# Values estimated by a neural network for possibly hypothetical materials (not first-principles results)

When a (010)-oriented surface of Mg2ZnS3 [Fdd2] is calculated with ML-LDA, the ionisation energy is 6.6 eV. When a (122)-oriented surface of aragonite-type EuCO3 is calculated with ML-r²SCAN, the ionisation energy is 2.2 eV.